Surrogate-model predictions

Calculations on Pm-3m VRh3(100) on Fm-3m CaS(100) with ML-estimated r2SCAN+rVV10 (remark: this method failed a lab check: work of separation) yield an ideal work of separation (W<sub>sep</sub>) of 1.38 J m⁻².

With ML-estimated r2SCAN+rVV10, we obtain for I41/a CaWO4(112) on P-3m1 ZrSe2(0001) an ideal work of separation (W<sub>sep</sub>) of 0.29 J m⁻².

Calculations on P63mc MgTe(10-10) on P-3m1 CaCd2P2(10-11) with ML-estimated r2SCAN+rVV10 yield an ideal work of separation (W<sub>sep</sub>) of 0.63 J m⁻².

With ML-estimated r2SCAN+rVV10, we obtain for orthorhombic Cu<sub>2</sub>SnTe<sub>3</sub>(010) deposited on CuAu-type NbIr(110) an ideal work of separation (W<sub>sep</sub>) of 2.42 J m⁻².

With ML-estimated r2SCAN+rVV10, we obtain for MAX-phase V<sub>2</sub>GaC(0001) deposited on cubic Ca(111) an ideal work of separation (W<sub>sep</sub>) of 2.3 J m⁻².

With ML-estimated r2SCAN+rVV10, we obtain for CsCl-type ErMg(100) deposited on chalcopyrite CaGeN<sub>2</sub>(100) (remark: this method failed a lab check: work of separation) an ideal work of separation (W<sub>sep</sub>) of 3.06 J m⁻².

With ML-estimated r2SCAN+rVV10, we obtain for orthorhombic LaGaO<sub>3</sub>(110) deposited on orthorhombic PdF<sub>4</sub>(010) an ideal work of separation (W<sub>sep</sub>) of 2.31 J m⁻².

With ML-estimated r2SCAN+rVV10, we obtain for full-Heusler Co<sub>2</sub>FeAl(111) deposited on MAX-phase Ti<sub>2</sub>GaN(0001) an ideal work of separation (W<sub>sep</sub>) of 5.02 J m⁻².

Calculations on hexagonal Dy(0001) deposited on CaF2-type NiSi<sub>2</sub>(110) with ML-estimated r2SCAN+rVV10 yield an ideal work of separation (W<sub>sep</sub>) of 3.37 J m⁻².

Calculations on orthorhombic SrSnO<sub>3</sub>(010) deposited on cubic GaP(100) with ML-estimated r2SCAN+rVV10 yield an ideal work of separation (W<sub>sep</sub>) of 1.5 J m⁻².

With ML-estimated r2SCAN+rVV10, we obtain for orthorhombic CaAg(001) deposited on tetragonal SrWO<sub>4</sub>(001) (remark: this method failed a lab check: work of separation) an ideal work of separation (W<sub>sep</sub>) of 0.87 J m⁻².

Calculations on orthorhombic SrZrO<sub>3</sub>(101) deposited on rhombohedral NaInSe<sub>2</sub>(10-14) with ML-estimated r2SCAN+rVV10 yield an ideal work of separation (W<sub>sep</sub>) of 1.09 J m⁻².

With ML-estimated r2SCAN+rVV10, we obtain for K(110) on ZrSi2(001) (C49 structure) (remark: this method has passed no lab check, and failed one on pairs that react) a separation work of 0.87 J m⁻².

With ML-estimated r2SCAN+rVV10, we obtain for tetragonal LaOF(100) deposited on orthorhombic SiSe<sub>2</sub>(010) an ideal work of separation (W<sub>sep</sub>) of 0.34 J m⁻².

With ML-estimated r2SCAN+rVV10, we obtain for Nb(110)/VC(001) (remark: this method has passed no lab check, and failed one on pairs that react) a separation work of 4.19 J m⁻².

Calculations on InSe(0001) (P-6m2) deposited on tetragonal ScVO<sub>4</sub>(100) with ML-estimated r2SCAN+rVV10 yield an ideal work of separation (W<sub>sep</sub>) of 0.28 J m⁻².